A fitted model's guesses for known or invented materials (not simulated directly)

ML-GGA-PBEsol run on Sc4Ti4WRu6Ir (space group Fm-3m) finished: estimated energy band gap = 0.00 eV
ML-GGA-PBEsol run on Na2WO4 (space group Fd-3m, no. 227), (100) surface finished: surface energy per unit area = 0.52 J/m^2
ML-r²SCAN with hybrid band edges run on a-Gd0.7La0.3O1.09N0.27 in contact with 4H-SiC (remark: a learned potential made the glass; this method failed a lab check) finished: conduction-band edge of Gd0.7La0.3O1.09N0.27 above that of 4H-SiC = -0.26 eV
ML-r²SCAN+rVV10 run on Eu2Te9S3 (space group R3m, no. 160) finished: bulk modulus K = 26.0 GPa
ML-r²SCAN+rVV10 with HSE06 band edges run on W (110) coating on rutile-structured ZnF2 (110) finished: n-type Schottky barrier height = 1.65 eV
ML-HSE run on Rb24Cr7NbO28 (space group P1, no. 1) finished: estimated energy band gap = 2.41 eV
ML-r²SCAN+rVV10 with HSE06 band edges run on Pt (100)/1L MoSi2N4 (remark: this method failed a lab check) finished: n-type Schottky barrier height = 1.31 eV
ML-HSE06+SOC run on In0.125Al0.875As0.3125P0.6875/Hg0.375Mg0.625S0.4375Se0.5625 on InAs0.9375P0.0625(110) (remark: this method failed a lab check) finished: valence-band edge of In0.125Al0.875As0.3125P0.6875 above that of Hg0.375Mg0.625S0.4375Se0.5625 = 0.80 eV
ML-HSE run on Ba2SiO4 (space group P6_3, no. 173), (10-10) surface, from the bulk band edges finished: ionisation energy = 5.39 eV
ML-HSE run on TlBe2(BS3)F2 (space group R32), (10-14) surface, from the bulk band edges finished: ionisation energy = 6.73 eV
ML-r²SCAN run on Mn2SiNi2GeRu2 (space group P-3m1, no. 164) finished: plasma frequency = 3.88 eV
ML-r²SCAN+rVV10 with HSE06 band edges run on Y (10-10)/1L PdSe2 (remark: this method failed a lab check) finished: n-type Schottky barrier height = 1.17 eV
ML-r²SCAN+rVV10 with HSE06 band edges run on In2AsP (space group R3m, no. 160), yttrium incorporated on the indium sublattice, defect formation energy minimized over growth conditions (remark: further charges may be stable) finished: formation energy ΔEf with the Fermi level at the center of the bandgap = 1.75 eV
ML-r²SCAN run on Hf15TaNb2Sb2P4 (space group I4/mcm) finished: plasma frequency = 2.25 eV
ML-r²SCAN with HSE06 band edges run on NbCrN on an InAs (001) substrate (remark: this method failed a lab check) finished: n-type Schottky barrier height = -0.47 eV
ML-r²SCAN with HSE06's shift run on amorphous Si61B19O10Al10 oxide (remark: a learned potential made the glass; this method failed a lab check) finished: estimated Tauc gap energy ET = 7.58 eV
ML-HSE run on Y2O2Se (space group P6_3/mmc, no. 194) finished: ε∞ = 4.89
ML-r²SCAN+rVV10 with HSE06 band edges run on C2/m NbAs2(001) on I41/amd HfSiO4(110) (remark: this method failed a lab check) finished: n-type Schottky barrier height = 2.14 eV
ML-r²SCAN+rVV10 run on Cs6Tl6I5Br5F2 (space group Pmm2) finished: hole eff. mass = 0.90 mₑ
ML-r²SCAN+rVV10 run on Bi (0001) coating on MnP-structured PdSi (111) (remark: this method failed a lab check) finished: W_sep = 0.98 J/m^2
ML-r²SCAN run on Sr2NdNbO6 (space group P21/c) finished: hole eff. mass = 5.2 mₑ
ML-r²SCAN with HSE06 band edges run on IrSbS (space group Pbca, no. 61), iridium monovacancy (remark: further charges may be stable) finished: ε(−/0) − Ev = 0.89 eV
ML-r²SCAN run on Sc2Rh (space group I4/mcm, no. 140) finished: modulus of rigidity (G) = 15.4 GPa
ML-r²SCAN+rVV10 run on Au (111) coating on O-terminated delafossite-structured PdCoO2 (0001) (remark: this method failed a lab check) finished: W_sep = 1.93 J/m^2